## Ni4Sn3Si in Pm
ML-r2SCAN results
estimated band-gap energy: 0.00 eV

## SrPbLa2Ga2Se8 in P21, (30-4) surface
ML-r2SCAN results
ionisation energy: 5.42 eV